Estimates, from a fitted model

# ML-estimated longitudinal sound velocity [mm/μs]; ML-estimated Debye temperature θ_D [kelvin]; ML-estimated volume per atom [Å³ per atom]
AgBeN2Tm 5.5, 389, 12.04
Pr1.9Nd0.1O3 5.2, 352, 16.14
K8Mg10.13Mn7.87O28 6.1, 443, 13.77